Values estimated by a neural network for real and hypothetical materials

| Compound | Theory | Remark | Work of separation [J/m²] |
|---|---|---|---|
| bilayer BiBr3 | ML-r²SCAN+rVV10 | this method failed a lab check | 0.18 |
| bilayer NiS2 | ML-r²SCAN+rVV10 | this method failed a lab check | 0.45 |
| PdCl2O4 homobilayer | ML-r²SCAN+rVV10 | this method failed a lab check | 0.28 |
| bilayer Ta3SeI7 | ML-r²SCAN+rVV10 | this method failed a lab check | 0.26 |
| GeAs2S6 homobilayer | ML-r²SCAN+rVV10 | this method failed a lab check | 0.26 |
| Al2Se5 homobilayer | ML-r²SCAN+rVV10 | this method failed a lab check | 0.27 |
| TaRuS4 homobilayer | ML-r²SCAN+rVV10 | this method failed a lab check | 0.36 |
| Nb3CoS8 homobilayer | ML-r²SCAN+rVV10 | this method failed a lab check | 0.35 |